Estimated by a model fitted to DFT

{"formula": "polar orthorhombic HfO2", "sg": "Pca21", "case": "Fe interstitial and Ta at a site normally held by Hf on neighbouring sites", "xc": "ML-estimated HSE06", "remark": "shallow levels aren't counted", "ε(+5/+4) referenced to the valence band edge [eV]": 0.88}
{"formula": "monoclinic ZrO2", "sg": "P21/c", "case": "Ga replacing a Zr atom next to W substituting for Zr", "xc": "surrogate HSE06", "remark": "shallow levels aren't counted", "location of ε(+3/+2) above the valence band edge [eV]": 0.17}
{"formula": "quartz (SiO2)", "sg": "P3221", "case": "nearest-neighbour configuration of the Cd-on-Si substitution and a single K interstitial", "xc": "ML-estimated HSE06", "remark": "shallow levels aren't counted", "ε(-1/-3) referenced to the valence band edge [eV]": 7.78}
{"formula": "monoclinic Ga2O3", "case": "nearest-neighbor pair of a Cu interstitial and a Cl_O substitution", "xc": "estimated HSE06", "remark": "shallow levels aren't counted", "thermodynamic charge transition level (+2/0) from the valence band [eV]": 3.68}